# Surrogate-model predictions for materials that may not exist (not calculations)

- Fe(110) on ZnO(10−10) (wurtzite structure): ML-r2SCAN+rVV10 with HSE06 band edges electron barrier -0.05 eV
- LaZr₄Sn₃Pd₃ (space group I4₁/amd, tetragonal): ML-r2SCAN resistivity at 300 K 94 μΩ cm
- Mg₂Co₃As (space group P6₃/mmc, hexagonal): ML-r2SCAN formation energy -0.14 eV per atom
- Hf₃Ag₂Sb₁₆Pd₃ (space group R3̄, rhombohedral), neutral Ag vacancy, in the silver-rich limit: ML-r2SCAN formation energy 0.69 eV